Estimated by a model fitted to DFT

- Fd-3m Bi2Ir2O7(100) on Fm-3m Au(100): ML-estimated r2SCAN+rVV10 W_sep 1.06 J m-2
- Ir(100)/Ba2Nb5O9(001) interface: ML-estimated r2SCAN+rVV10 W_sep 2.51 J m-2
- LuPd(111)/LaCuOS(101) interface: ML-estimated r2SCAN+rVV10 (remark: this method failed a lab check: work of separation) W_sep 1.91 J m-2
- Im-3m Fe(110) on Pm-3m ThRh3(100): ML-estimated r2SCAN+rVV10 W_sep 4.73 J m-2
- FeAs2(101)/NaMgAs(001) interface: ML-estimated r2SCAN+rVV10 W_sep 0.67 J m-2
- Fm-3m KCl(110) on P-43n Ag3PO4(110): ML-estimated r2SCAN+rVV10 W_sep 0.72 J m-2
- CuInS2(101)/LiNbO2(0001) interface: ML-estimated r2SCAN+rVV10 W_sep 0.79 J m-2
- Ta5B6(010)/Bi2MgO6(100) interface: ML-estimated r2SCAN+rVV10 (remark: this method failed a lab check: work of separation) W_sep 4.48 J m-2
- RbIO3(11-20)/Sr2GeSe4(100) interface: ML-estimated r2SCAN+rVV10 W_sep 0.64 J m-2
- P-3m1 Ta2C(01-11) on Pnma Nb2C(201): ML-estimated r2SCAN+rVV10 W_sep 3.9 J m-2
- CaHI(001)/RuAs2(010) interface: ML-estimated r2SCAN+rVV10 W_sep 0.21 J m-2
- BaNb7O9(001)/AgCoO2(0001) interface: ML-estimated r2SCAN+rVV10 (remark: this method failed a lab check: work of separation) W_sep 0.98 J m-2
- TiSi2(010) (Fddd)/PbF2(110) interface: ML-estimated r2SCAN+rVV10 (remark: this method failed a lab check: work of separation) W_sep 0.92 J m-2
- YN(100)/HoN(100) interface: ML-estimated r2SCAN+rVV10 W_sep 2.61 J m-2
- Sr(001) on GaN(10−10) (wurtzite structure): ML-estimated r2SCAN+rVV10 (remark: this method failed its lab check) W_sep 1.58 J m-2
- Y(0001) on top of TiN(001): ML-estimated r2SCAN+rVV10 (remark: this method has passed no lab check, and failed one on pairs that react) W_sep 2.22 J m-2
- BaAg2(112)/TmAu(110) interface: ML-estimated r2SCAN+rVV10 W_sep 1.61 J m-2
- NdSb(100)/CdTe(110) interface: ML-estimated r2SCAN+rVV10 (remark: this method failed a lab check: work of separation) W_sep 0.55 J m-2
- Cu(100)/CuAl2(110) interface: ML-estimated r2SCAN+rVV10 W_sep 3.04 J m-2
- LaCuOSe(100)/MgO(100) interface: ML-estimated r2SCAN+rVV10 W_sep 0.68 J m-2
- ZnSb2O6(101)/BAs(110) interface: ML-estimated r2SCAN+rVV10 W_sep 1.74 J m-2
- CoAl(110) on BN(110) (zinc blende structure): ML-estimated r2SCAN+rVV10 (remark: this method failed its lab check) W_sep 2.08 J m-2
- Pd(111)/LaAsTe(100) interface: ML-estimated r2SCAN+rVV10 (remark: this method failed a lab check: work of separation) W_sep 2.18 J m-2
- Mg(0001) on top of Hf-ended SrHfO3(010): ML-estimated r2SCAN+rVV10 (remark: this method failed a lab check: a work of adhesion's change between two substrates) W_sep 0.81 J m-2
- Cr(110) on PtSi(111) (MnP structure): ML-estimated r2SCAN+rVV10 (remark: this method has passed no lab check, and failed one on pairs that react) W_sep 3.43 J m-2
- ε-GaSe(0001)/MgCl2(0001) interface: ML-estimated r2SCAN+rVV10 W_sep 0.23 J m-2
- P4/mmm TaRu(111) on Cmcm ScSi(010): ML-estimated r2SCAN+rVV10 W_sep 3.72 J m-2
- Fd-3m LaPt2(100) on P63mc InN(10-10): ML-estimated r2SCAN+rVV10 (remark: this method failed a lab check: work of separation) W_sep 2.91 J m-2
- TaB2(10-12)/BaAu2P4(001) interface: ML-estimated r2SCAN+rVV10 (remark: this method failed a lab check: work of separation) W_sep 3.07 J m-2
- Ti2O(01-11)/Sn(101) interface: ML-estimated r2SCAN+rVV10 W_sep 2.1 J m-2
- Cu(100)/orthorhombic SrZrO3(010) interface: ML-estimated r2SCAN+rVV10 (remark: this method failed a lab check: work of separation) W_sep 1.38 J m-2
- Ru(0001)/LaMg3(111) interface: ML-estimated r2SCAN+rVV10 W_sep 3.31 J m-2